Surrogate-model predictions.

We ran ML-r²SCAN+rVV10 on CsGaTe$_2$ (C2/c, #15) (remark: without LO-TO splitting) and found that its highest Γ-point phonon frequency is 226 1/cm. We ran ML-HSE06 on C on S's site in AgZnPS4 (Pna21) (remark: further charges may be stable) and found that its (0/-) defect level above the top of the valence band is 1.45 eV.